Machine-learning estimates, not calculations

Task: estimate the ML-r2SCAN+rVV10 result for a film of HoHg(100) on BaAg₅(112̄1).
Answer: work of separation 2.2 J/m²

Task: estimate the ML-r2SCAN+rVV10 result for a film of Fe₃Si(110) on Ir₃Si(110).
Answer: work of separation 5.1 J/m²

Q: What does ML-r2SCAN+rVV10 give for a film of BaNb₄O₆(001) on GaAs(110) (remark: this method failed a lab check: work of separation)?
A: The work of separation is 0.7 J/m².

Task: estimate the ML-r2SCAN+rVV10 result for a film of Bi₂Ir₂O₇(110) on CuAl(001).
Answer: work of separation 3.2 J/m²

Task: estimate the ML-r2SCAN+rVV10 result for a film of BaSiO₃(001) on SnS₂(0001).
Answer: work of separation 0.3 J/m²

Task: estimate the ML-r2SCAN+rVV10 result for a RuAl(110) coating on SnO2-ended cubic perovskite-type BaSnO₃(001) (remark: this method failed a lab check: a work of adhesion's change between two substrates).
Answer: work of separation 2.2 J/m²

Q: What does ML-r2SCAN+rVV10 give for a film of MgAg(111) on NiSb₂(110)?
A: The work of separation is 2 J/m².

Q: What does ML-r2SCAN+rVV10 give for P-3m1 Ta2C(01-11) on Fm-3m YH2(111)?
A: The work of separation is 2.1 J/m².

Task: estimate the ML-r2SCAN+rVV10 result for a film of RbLuSe₂(0001) on Ba₂ZnBi₂(110).
Answer: work of separation 0.6 J/m²

Task: estimate the ML-r2SCAN+rVV10 result for Pm-3m LaPd3(100) on Pm-3m NiAl(110).
Answer: work of separation 3.4 J/m²

Q: What does ML-r2SCAN+rVV10 give for a film of YH₂(111) on cubic GeTe(111) (remark: this method failed a lab check: work of separation)?
A: The work of separation is 1 J/m².

Task: estimate the ML-r2SCAN+rVV10 result for a film of NiB(010) on Na₃OCl(110) (remark: this method failed a lab check: work of separation).
Answer: work of separation 0.5 J/m²

Task: estimate the ML-r2SCAN+rVV10 result for a film of Ta₂AlC(0001) on Te₂O₅(001) (remark: this method failed a lab check: work of separation).
Answer: work of separation 3.5 J/m²

Q: What does ML-r2SCAN+rVV10 give for a film of Pt₃Si(101̄) on ZrMo₂(110)?
A: The work of separation is 5.6 J/m².

Task: estimate the ML-r2SCAN+rVV10 result for a film of Hf₂S(0001) on Li(100).
Answer: work of separation 2.3 J/m²

Task: estimate the ML-r2SCAN+rVV10 result for Ir(111) on YVO4(110) (zircon structure) (remark: this method failed a lab check: a work of adhesion's change between two substrates).
Answer: work of separation 1 J/m²